These calculated values have been blurred a little, so none is exact.

For the hydrogen–vacancy complex (H$_\text{i}$–V$_\text{Zr}$) in monoclinic O$_2$Zr (P2$_1$/c), the approximate r²SCAN metastable (-1/-2) double acceptor level above the valence band is 1.17 eV.
Going by approximate r²SCAN, the metastable (+2/+1) double donor level above the valence band for the oxygen–chlorine complex (O$_\text{i}$–Cl$_\text{O}$) in monoclinic O$_2$Zr should be 0.61 eV.
For a system consisting of interstitial H next to interstitial H in wurtzite AlN (P63mc), the approximate r²SCAN metastable (+1/0) donor level above the valence band is -0.15 eV.
In this work, the metastable (+2/+1) double donor level above the valence band for the hydrogen–hydrogen complex (H$_\text{i}$–H$_\text{i}$) in zincblende SZn at the approximate HSE level is 2.36 eV.
This section concerns the indium–indium complex (In$_\text{Cd}$–In$_\text{Cd}$) in zincblende CdTe (F$\bar{4}$3m), whose metastable (+1/0) donor level above the valence band in approximate HSE is about 1.49 eV.
Turning to the oxygen–zirconium complex (O$_\text{i}$–Zr$_\text{Ga}$) in β-Ga$_2$O$_3$ (C2/m), the approximate HSE metastable (0/-1) acceptor level above the valence band amounts to 1.8 eV.
The entry for the oxygen–tin complex (O$_\text{i}$–Sn$_\text{Ga}$) in β-Ga$_2$O$_3$ (C2/m) records the approximate r²SCAN metastable (0/-1) acceptor level above the valence band as about 1.6 eV.
Turning to the strontium–calcium complex (Sr$_\text{Zr}$–Ca$_\text{Zr}$) in baddeleyite (O$_2$Zr) (remark: the host may rearrange around Ca_Zr–Sr_Zr(0)), the approximate HSE metastable (0/-1) acceptor level above the valence band amounts to 1.91 eV.
Within approximate HSE, the metastable (0/-1) acceptor level above the valence band for the manganese–fluorine complex (Mn$_\text{Ga}$–F$_\text{N}$) in wurtzite GaN (P6$_3$mc) comes to 2.97 eV.
